the ZnS(110)–PtZn interface was studied in ML-r²SCAN with HSE06 band edges (remark: this method failed a lab check), where its Schottky barrier height for electrons equals 1.61 eV.
Within ML-r²SCAN with HSE06 band edges, the SiGe(001)–Cr<sub>3</sub>Ga interface (remark: this method failed a lab check) is found to have a Schottky barrier height for electrons of 0.65 eV.
Y<sub>4</sub>Al<sub>5</sub>Ge<sub>3</sub>Pd<sub>4</sub>Pt<sub>4</sub> (space group Pnma) was studied in ML-r2SCAN, where its predicted electronic band gap equals 0.00 eV.
MnTa2OS6Cl6 (space group P-1) was studied in ML-r²SCAN+rVV10, where its G equals 11.2 GPa.